Machine-learning estimates, not calculations

When an orthorhombic SrNbO3 (010)/stannite Ag2ZnSnS4 (001) junction is calculated with ML-estimated r2SCAN+rVV10 (remark: this method failed a lab check: work of separation), the work of separation is 1.82 J/m².
When P42/mnm RuO2(101) on Pm-3m TmIn3(100) is calculated with ML-estimated r2SCAN+rVV10, the work of separation is 3.03 J/m².
We ran ML-estimated r2SCAN+rVV10 on an antiperovskite K3OI (100)/hexagonal Si3N4 (10-10) junction and found that its work of separation is 2.26 J/m².
When a tetragonal ZnSnAs2 (110)/tetragonal AgInS2 (110) junction is calculated with ML-estimated r2SCAN+rVV10, the work of separation is 1.32 J/m².
When a hexagonal Ti5Si3 (10-10)/orthorhombic MgGeN2 (010) junction is calculated with ML-estimated r2SCAN+rVV10 (remark: this method failed a lab check: work of separation), the work of separation is 3.07 J/m².
When a cubic SrHg (111)/trigonal PtSe2 (0001) junction is calculated with ML-estimated r2SCAN+rVV10, the work of separation is 1.13 J/m².
We ran ML-estimated r2SCAN+rVV10 on the Pt (001)/rutile-type SiO2 (110) interface (remark: this method failed a lab check: a work of adhesion's change between two substrates) and found that its work of separation is 0.95 J/m².
We ran ML-estimated r2SCAN+rVV10 on a β-Mo2N (001)/orthorhombic NbB (010) junction and found that its work of separation is 4.23 J/m².
When an orthorhombic Pd3Te2 (010)/bcc W (111) junction is calculated with ML-estimated r2SCAN+rVV10, the work of separation is 3.7 J/m².
When P-62m Pt2Ge(10-10) on Ibam Ba2ZnSb2(010) is calculated with ML-estimated r2SCAN+rVV10 (remark: this method failed a lab check: work of separation), the work of separation is 1.7 J/m².
We ran ML-estimated r2SCAN+rVV10 on a tetragonal FePt (001)/hexagonal NiSb (10-11) junction and found that its work of separation is 3.49 J/m².
We ran ML-estimated r2SCAN+rVV10 on I-42d CuGaSe2(110) on F-43m ScPtSb(110) and found that its work of separation is 1.12 J/m².
When a hexagonal NbSe2 (0001)/tetragonal LuVO4 (100) junction is calculated with ML-estimated r2SCAN+rVV10 (remark: this method failed a lab check: work of separation), the work of separation is 0.4 J/m².
We ran ML-estimated r2SCAN+rVV10 on a fcc Au (111)/trigonal Ta2C (10-10) junction and found that its work of separation is 4.47 J/m².
When an orthorhombic Pd3S (110)/cubic LaSn3 (100) junction is calculated with ML-estimated r2SCAN+rVV10, the work of separation is 2.84 J/m².
We ran ML-estimated r2SCAN+rVV10 on a rutile CoF2 (101)/chalcopyrite CaGeN2 (101) junction and found that its work of separation is 1.73 J/m².
When the La (001)/BeAl2O4 (100) interface is calculated with ML-estimated r2SCAN+rVV10 (remark: this method failed a lab check: a work of adhesion's change between two substrates), the work of separation is 2.06 J/m².
When Pnma BaCu2S2(001) on R-3m RbLuSe2(10-14) is calculated with ML-estimated r2SCAN+rVV10, the work of separation is 1.31 J/m².
When Fm-3m ZrB12(111) on I41/amd TbVO4(110) is calculated with ML-estimated r2SCAN+rVV10 (remark: this method failed a lab check: work of separation), the work of separation is 1.54 J/m².
When a tetragonal MoSi2 (101)/tetragonal NbAs (103) junction is calculated with ML-estimated r2SCAN+rVV10, the work of separation is 2.22 J/m².
We ran ML-estimated r2SCAN+rVV10 on a tetragonal BaNb4O6 (001)/hexagonal NiSb (10-11) junction and found that its work of separation is 1.5 J/m².
We ran ML-estimated r2SCAN+rVV10 on a tetragonal CoPt (001)/cubic CdS (100) junction (remark: this method failed a lab check: work of separation) and found that its work of separation is 2.43 J/m².
When a wurtzite-stannite Cu2MgSiSe4 (010)/trigonal SrZn2As2 (10-11) junction is calculated with ML-estimated r2SCAN+rVV10, the work of separation is 0.42 J/m².
We ran ML-estimated r2SCAN+rVV10 on a cubic ScPd3 (111)/tetragonal Ti5Si4 (001) junction and found that its work of separation is 3.33 J/m².
We ran ML-estimated r2SCAN+rVV10 on Bi(0001) on Sr-ended SrVO3(001) (cubic perovskite structure) (remark: this method has passed no lab check, and failed one on pairs that react) and found that its work of separation is 0.56 J/m².
We ran ML-estimated r2SCAN+rVV10 on P21212 Pd7Se4(110) on Pmmn Cu3Ge(001) and found that its work of separation is 2.19 J/m².
When the RuAl (110)/WB (110) interface is calculated with ML-estimated r2SCAN+rVV10 (remark: this method has passed no lab check, and failed one on pairs that react), the work of separation is 4.05 J/m².
We ran ML-estimated r2SCAN+rVV10 on a zinc-blende AlSb (100)/cubic CsBr (110) junction and found that its work of separation is 0.44 J/m².
When a hexagonal PtSn (10-11)/hexagonal InGaO3 (0001) junction is calculated with ML-estimated r2SCAN+rVV10 (remark: this method failed a lab check: work of separation), the work of separation is 1.2 J/m².
When an orthorhombic BaTiO3 (100)/orthorhombic BaH2 (001) junction is calculated with ML-estimated r2SCAN+rVV10, the work of separation is 1.47 J/m².
When a cubic NbC (100)/tetragonal Ni3P (100) junction is calculated with ML-estimated r2SCAN+rVV10, the work of separation is 2.83 J/m².
We ran ML-estimated r2SCAN+rVV10 on Fm-3m SrSe(100) on F-43m BAs(110) and found that its work of separation is 0.35 J/m².